About these data: all values are estimated by a machine-learned model of the named method and are neither calculated nor measured. Some random noise has been added.

Surrogate r2SCAN work of adhesion (energy per area to part the interface into relaxed surfaces, leaving the impurity where the energy is lower) for the TiN(001)/Ta3N5(110) junction incorporating 0.42 ML of S (remark: not checked against measurements): about 0.38 J/m2.
The surrogate r²SCAN+rVV10 number for the work of separation of the Pt(001)/SrHfO3(001) boundary decorated with a sheet density of 9.6e14 C atoms per cm² (remark: this method failed a lab check: a work of adhesion's change between two substrates) is 1.6 J/m2.
Here the work of separation for Sb(0001) on W2C(111) with O at 2/3 monolayer coverage where the two meet (remark: not checked against measurements) is given by surrogate r2SCAN as 0.31 J/m2.
With the surrogate r2SCAN functional, the work of separation (relaxed, with the impurity staying on whichever surface gives the lower energy) for the Ag(001)/Sc2O3(110) boundary decorated with H at a coverage of 0.25 ML (remark: not checked against measurements) works out to about 0.5 J/m2.
Surrogate r2SCAN work of adhesion (energy per area to part the interface into relaxed surfaces, leaving the impurity where the energy is lower) for the Sb(0001)/LaPO4(010) junction incorporating Cl at a coverage of 1.50 ML (remark: not checked against measurements): 0.1 J/m2.
The relaxed adhesion energy (work per area to split the interface, minimized over which surface keeps the impurity) obtained with surrogate r²SCAN+rVV10 for Al(001) in contact with HfC(110) across an interface containing B at 4.4 atoms per nm² (remark: this method has passed no lab check, and failed one on pairs that react) is 2.8 J/m2.
The surrogate r²SCAN+rVV10 value of the relaxed separation work for Hf(0001) on Mo-terminated Mo3Si(110) with 1.3e15 N atoms per square centimetre where the two meet (remark: this method has passed no lab check, and failed one on pairs that react) is about 3.34 J/m2.
For Ru(0001) on La2SiO5(-101) with 9.7e14 atoms/cm² of P trapped beneath the film (remark: not checked against measurements), the surrogate r2SCAN relaxed work of adhesion is 0.1 J/m2.
If surrogate r2SCAN is used for the interface between Os(0001) and PtCoO2(01-12) containing Mg at 2.9 atoms per nm² (remark: not checked against measurements), the resulting relaxed work of adhesion is about 1.0 J/m2.
Going by surrogate r2SCAN, the impurity-modified work of separation for a layer of Cu(111) on a substrate of Ta2C(01-12) with an amount of Zr equivalent to 0.58 ML sandwiched between them (remark: not checked against measurements) should be about 3.1 J/m2.
The surrogate r2SCAN data give the relaxed work of separation (impurity left on the energetically preferred surface) for Nb(110) bonded to Ru-terminated RuSi(111) with 1.3e15 atoms/cm² of Cl in between (remark: not checked against measurements) as 0.4 J/m2.
Note that the surrogate r2SCAN work of separation (relaxed separated slabs minus the joined interface, per unit area, with the impurity on its preferred side) for a film of Cu(111) on HfSiO4(100) with an amount of F equivalent to 0.14 ML at the interface (remark: not checked against measurements) is about 0.9 J/m2.
Turning to Cu(001) in contact with ZnO(10-10) across an interface containing 0.44 ML of Cl (remark: this method failed a lab check: a work of adhesion's change between two substrates), the surrogate r²SCAN+rVV10 interfacial work of separation (both surfaces relaxed, impurity retained by the one that binds it more strongly) amounts to 0.5 J/m2.
Turning to Ru(0001)/LiF(001) with an amount of Cl equivalent to 0.79 ML between film and substrate (remark: not checked against measurements), the surrogate r2SCAN relaxed work of separation (impurity left on the energetically preferred surface) amounts to 0.12 J/m2.
Here the work of adhesion (energy per area to part the interface into relaxed surfaces, leaving the impurity where the energy is lower) for a film of Pt(111) on RuO2(110) with 1.1e15 N atoms per square centimetre at the interface (remark: not checked against measurements) is given by surrogate r2SCAN as about 0.22 J/m2.
Going by surrogate r2SCAN, the separation energy per unit area (after relaxation, impurity kept on the side that minimizes the energy) for the Sc(0001)/B-terminated ZrB2(0001) interface with a sheet density of 3.3e14 N atoms per cm² (remark: not checked against measurements) should be about 6.0 J/m2.
The value we adopt for the surrogate r2SCAN work of separation after relaxation of Ag(111) deposited over O at 0.15 monolayer coverage on Mo-terminated Mo3Si(001) (remark: not checked against measurements) is 1.2 J/m2.
